Estimated by a model fitted to DFT

2H-MoS2, boron–indium defect pair (B_Mo–In_Mo)
functional: surrogate HSE
remark: shallow levels aren't counted
transition level below conduction band (-3/-4): 0.04 eV

Si, selenium–iron defect pair (Se_Si–Fe_i)
functional: surrogate HSE
binding energy (positive if they attract) (Se_Si(+1) + Fe_i(0) → Se_Si–Fe_i(+1)): 0.43 eV

4H-SiC, gallium–antimony defect pair (Ga_Si–Sb_C)
functional: estimated HSE
binding energy (positive if they attract) (Ga_Si(-1) + Sb_C(+1) → Ga_Si–Sb_C(0)): 0.56 eV

monoclinic ZrO2, molybdenum–tungsten defect pair (Mo_Zr–W_Zr)
functional: ML-estimated HSE
remark: shallow levels aren't counted
transition level above valence band (+2/+1): 3.13 eV

wurtzite ZnO in P63mc, Se on O's site next to Se on O's site
functional: estimated HSE
remark: shallow levels aren't counted
transition level above valence band (+1/0): 0.75 eV

bixbyite In2O3 in Ia-3, interstitial Mn next to interstitial O
functional: ML-predicted HSE
binding energy (positive if they attract) (Mn_i(+3) + O_i(0) → Mn_i–O_i(+3)): 0.87 eV

β-Ga2O3 in C2/m, Hf on Ga's site next to Nb on Ga's site
functional: estimated HSE
remark: shallow levels aren't counted
transition level above valence band (+2/+1): 3.17 eV

GaAs, sulfur–lithium defect pair (S_As–Li_i)
functional: ML-HSE
binding energy (positive if they attract) (S_As(+1) + Li_i(+1) → S_As–Li_i(+2)): -0.44 eV

AlAs, chlorine–fluorine defect pair (Cl_i–F_i)
functional: ML-estimated HSE
binding energy (positive if they attract) (between neutral defects): 2.09 eV

ordered Hf0.5Zr0.5O2 in Pc, No. 7, tantalum–fluorine defect pair (Ta_Zr–F_i), ordered alloy
functional: surrogate HSE
remark: shallow levels aren't counted
transition level above valence band (+1/0): 0.99 eV

InP, tantalum–hydrogen defect pair (Ta_In–H_i)
functional: estimated HSE
binding energy (positive if they attract) (Ta_In(0) + H_i(+1) → Ta_In–H_i(+1)): 0.85 eV

rutile TiO2 in P42/mnm, No. 136, iron–magnesium defect pair (Fe_Ti–Mg_Ti)
functional: ML-estimated HSE
remark: shallow levels aren't counted
transition level above valence band (-1/-2): 0.85 eV

monoclinic HfO2 in P21/c, No. 14, iron–sulfur defect pair (Fe_Hf–S_O)
functional: estimated HSE
remark: shallow levels aren't counted
transition level above valence band (+3/+2): 1.7 eV

GaSb, aluminum–bromine defect pair (Al_Ga–Br_Sb)
functional: estimated HSE
remark: shallow levels aren't counted
transition level above valence band (+1/0): 0.38 eV

diamond-cubic C, migration of the platinum interstitial, q = +1
functional: ML-r²SCAN
migration barrier: 3.68 eV

theta-Al2O3, indium–carbon defect pair (In_Al–C_i)
functional: ML-HSE
remark: shallow levels aren't counted
transition level above valence band (+2/+1): 1.73 eV